1. Rh-Al compound Rh₃Al (P6₃/mmc): ML-r2SCAN meta-GGA E_form -0.49 eV/atom